Estimates, from a fitted model

# ML-estimated average volume per atom [Å³]; ML-estimated melting point [K]; ML-estimated nanoindentation hardness [gigapascals]
cubic La0.3Sr0.7B6 (Pm-3m) is 10.39 2800 30.0
CsBr0.99Cl0.01 is 39.8 900 0.154
Mn3Sn2H12S7N4 is 14.54 740 1.57
Ti2FeB2 is 10.56 2300 22.1
Ga5F4 is 16.03 610 2.60
cubic SbAsCo5 (Fd-3m) is 13.14 1300 5.8
C3FeH4N2F3 is 10.94 470 1.99
Ag2BrIO3 (Pnma) is 18.62 660 1.14
CdMn7Se12 is 22.3 1200 2.30
Nd10Ga5Cl4 is 26.2 1400 2.69
Co3S3.9Se0.1 is 14.96 1400 5.8
Ce3SiS2N3 is 17.80 2100 7.9
NdAgO2 is 18.19 2000 4.08
Tb2Pt3Ga9 is 17.56 1300 4.86
orthorhombic CsTm2Ag3Te5 (Cmcm) is 30.7 1300 1.36
K0.9Cs0.1As3Te2O12 is 14.83 980 3.89
orthorhombic Ba3Nb2S (Pbam) is 34.5 1300 1.70
K2Ca4Ge8O21 is 13.69 1600 6.8
Ca2H6C4O4F is 9.97 720 2.18
Ce0.83Lu0.17VO4 is 14.42 2000 7.9
Ag7Se4 (Pnma) is 20.5 1100 0.346
LaCdNi4 is 15.37 1400 4.85
CaV4Ag3O12 is 13.11 1100 4.85
CeN2 is 12.97 2200 12.0